A machine-learned model estimated all of the following values to approximate the stated functional; they are not calculations or measurements. Some random noise has been added.

For PdCoO2 (01-12) covered first with 8.1 magnesium atoms per square nanometre and then with silver (001) (remark: this method has passed no lab check, and failed one on pairs that react), the work of separation after relaxation at the ML-estimated r²SCAN+rVV10 level of theory is 2.18 J m-2.
Within the ML-estimated r²SCAN+rVV10 approximation, the relaxed work of separation for an overlayer of CuAu (101) on zinc fluoride (110) with 11.3 atoms of chromium per square nanometre at the buried interface (remark: this method failed a lab check: a work of adhesion's change between two substrates) takes the value 1.6 J m-2.
Q: What is the ML-estimated r2SCAN meta-GGA relaxed film-substrate work of separation for a film of titanium nitride (001) on baddeleyite-type zirconia (-111) with chlorine at a coverage of 0.50 ML at the interface (remark: not checked against measurements)? A: 0.1 J m-2.
Next is the gold (111)/titanium nitride (001) interface with carbon at 13.4 atoms per nm² (remark: not checked against measurements), where ML-estimated r2SCAN meta-GGA puts the relaxed separation energy per unit area at 0.0 J m-2.
